| compound | space group | theory | result |
|---|---|---|---|
| trigonal K₃Be₄SiAs₅ | P3̄m1 | ML-DFT (r2SCAN) | r2SCAN high-frequency relative permittivity 7.43 |
| Cs2AsS5 | P-1 | ML-r2SCAN and r2SCAN+rVV10 | high-frequency dielectric constant 3.85 |
| LaY7O12 | C2/c | ML-hybrid DFT (HSE06) | high-frequency dielectric constant 3.58 |
| monoclinic C₅H₇NO₅S | P2₁/c | ML-r2SCAN and r2SCAN+rVV10 | high-frequency dielectric constant 2.70 |
| monoclinic Y₃ScP₄O₁₆ | C2/c | ML-DFT (r2SCAN) | r2SCAN high-frequency relative permittivity 3.16 |
| monoclinic C₁₀H₁₆O₃ | P2₁ | ML-DFT (r2SCAN) | high-frequency dielectric constant 2.43 |
| rhombohedral Zr₄Rh₈S₁₅O₅ | R3̄c | ML-r2SCAN and r2SCAN+rVV10 | high-frequency dielectric constant 12.5 |
| orthorhombic Nd₃TaO₇ | Cmcm | ML-hybrid DFT (HSE06) | high-frequency dielectric constant 4.16 |
| K3Al3Se2S4O24 | P-3 | ML-hybrid DFT (HSE06) | high-frequency dielectric constant 2.45 |
| trigonal trilead bis(orthophosphate) (Pb₃(PO₄)₂) | P3 | ML-r2SCAN and r2SCAN+rVV10 | high-frequency dielectric constant 3.82 |
| C5H5N5O2 | P-1 | ML-DFT (r2SCAN) | r2SCAN high-frequency relative permittivity 3.18 |
| Ba15SrP6S6O2 | C2 | ML-DFT (r2SCAN) | high-frequency dielectric constant 5.91 |
| triclinic Ti₂Ta₃Zn₃O₁₆ | P1 | ML-HSE06, on the structure from r2SCAN | high-frequency dielectric constant 4.87 |
| monoclinic CaSb₂O₄ | C2/m | ML-HSE06, on the structure from r2SCAN | high-frequency dielectric constant (HSE06) 4.04 |
| monoclinic AgTiVO₅ | P2₁/c | ML-hybrid DFT (HSE06) | high-frequency dielectric constant 4.79 |
| monoclinic MgP₂Se₄ | C2/m | ML-DFT (r2SCAN) | r2SCAN high-frequency relative permittivity 8.8 |
| monoclinic Al₂In₂SeS₃ | C2 | ML-DFT (r2SCAN) | r2SCAN high-frequency relative permittivity 7.03 |
| tetragonal GdAu₃O₆ | I4₁/a | ML-HSE06, on the structure from r2SCAN | high-frequency dielectric constant (HSE06) 5.85 |
| monoclinic NaZn(TeO₄)F·2H₂O | P2₁/m | ML-hybrid DFT (HSE06) | high-frequency dielectric constant 2.72 |
| orthorhombic Li₂CdPbS₄ | Pmn2₁ | ML-hybrid DFT (HSE06) | high-frequency dielectric constant 4.97 |
| PrCdSbO | P4/nmm | ML-DFT (r2SCAN) | r2SCAN high-frequency relative permittivity 10.2 |
| triclinic Hf₆Ti₂Ge₃PdO₂₄ | P1̄ | ML-DFT (r2SCAN) | high-frequency dielectric constant 5.32 |
| Gd2BeO4 | Cmce | ML-r2SCAN and HSE06 | high-frequency dielectric constant 4.07 |
| rhombohedral Ca₃ZnO₄ | R3̄m | ML-DFT (r2SCAN) | high-frequency dielectric constant 3.84 |
| orthorhombic Cs₄AuI₃ | Cmmm | ML-hybrid DFT (HSE06) | high-frequency dielectric constant 2.99 |
| monoclinic Ag₅(VO₄)Se | C2/m | ML-hybrid DFT (HSE06) | high-frequency dielectric constant 6.41 |
| triclinic Cr₄OF₁₁ | P1 | ML-hybrid DFT (HSE06) | high-frequency dielectric constant 2.94 |
| MgTa2In2GaAgN8 | P-1 | ML-DFT (r2SCAN) | r2SCAN high-frequency relative permittivity 8.7 |
| Cs8BaTi2O9 | P-1 | ML-hybrid DFT (HSE06) | high-frequency dielectric constant 3.02 |
| monoclinic Lu₂Ge₃O₉ | C2/m | ML-DFT (r2SCAN) | high-frequency dielectric constant 3.81 |
| trigonal Li₆Ca₃ZnP₂N₈ | P3m1 | ML-DFT (r2SCAN) | r2SCAN high-frequency relative permittivity 4.72 |
| Mn2SnSiO6 | I-42d | ML-hybrid DFT (HSE06) | high-frequency dielectric constant 3.38 |